Within ML-r2SCAN+rVV10, C9H12N2O5 in No. 4 is found to have a hole mass of 9.2 m_e.